| compound | space group | functional | result |
|---|---|---|---|
| BaSrV4Zn2Co20 | No. 8 | ML-DFT-r2SCAN | absorptive part of the interband relative permittivity at 3 eV 17.7 |
| Sc3MgRh2 | P-31m | ML-DFT-r2SCAN | second-order elastic constant C12 78 GPa |